These calculated values have been blurred a little, so none is exact

approximate HSE06 gives S substituting for O immediately neighbouring a single Ca atom replacing Hf in monoclinic HfO2 in P21/c (remark: the host may rearrange around Ca_Hf(0)) a neutral-state association energy of 3.61 eV. approximate HSE06 predicts that a N atom occupying an As site paired with a Se atom occupying an As site in cubic GaAs has a binding energy (Fermi level at mid-gap) of -0.2 eV.